Learned estimates of DFT results for possibly hypothetical materials:

La2Pt6GaP (R-3m) by ML-r2SCAN (remark: probably metallic, and in good metals electrons carry most of the heat) => minimum lattice thermal conductivity 0.59 W/(m K)
LaPd2In2 (P21/m) by ML-r2SCAN (remark: probably metallic, and in good metals electrons carry most of the heat) => minimum lattice thermal conductivity 0.45 W/(m K)
ordered CaHf0.5Zr0.5O3 (P42/n) by ML-r2SCAN => minimum lattice thermal conductivity 1.5 W/(m K)
ZnMnTiTe4 (Imma) by ML-r2SCAN (remark: probably metallic, and in good metals electrons carry most of the heat) => minimum lattice thermal conductivity 0.45 W/(m K)
Ca3AcTi4O12 (Pm) by ML-r2SCAN+U (remark: probably metallic, and in good metals electrons carry most of the heat) => minimum lattice thermal conductivity 1.7 W/(m K)
ZnGa3ON3 (Pmn21) by ML-r2SCAN => minimum lattice thermal conductivity 1.6 W/(m K)
Y2ZrS5 (Pnma) by ML-r2SCAN => minimum lattice thermal conductivity 0.9 W/(m K)
Hf7N8 (Fm-3m) by ML-r2SCAN (remark: probably metallic, and in good metals electrons carry most of the heat) => minimum lattice thermal conductivity 1.5 W/(m K)
BaCuGaP2 (C2/m) by ML-r2SCAN+rVV10 => minimum lattice thermal conductivity 0.68 W/(m K)
Sr4Mg7As6 (Im-3m) by ML-r2SCAN (remark: probably metallic, and in good metals electrons carry most of the heat) => minimum lattice thermal conductivity 0.70 W/(m K)
Ti4BiBN2 (P-6m2) by ML-r2SCAN (remark: probably metallic, and in good metals electrons carry most of the heat) => minimum lattice thermal conductivity 1.4 W/(m K)
CrPt6O2 (I4mm) by ML-r2SCAN (remark: probably metallic, and in good metals electrons carry most of the heat) => minimum lattice thermal conductivity 0.77 W/(m K)
C6H6P2O4 (Pc) by ML-r2SCAN+rVV10 => minimum lattice thermal conductivity 0.9 W/(m K)
Ni2Ca3B2C3 (I-4m2) by ML-r2SCAN (remark: probably metallic, and in good metals electrons carry most of the heat) => minimum lattice thermal conductivity 1.4 W/(m K)
Zn2(TeO3)Br2 (Pccn) by ML-r2SCAN+rVV10 => minimum lattice thermal conductivity 0.51 W/(m K)
V2Cu3Sb4 (P63/mmc) by ML-r2SCAN (remark: probably metallic, and in good metals electrons carry most of the heat) => minimum lattice thermal conductivity 0.77 W/(m K)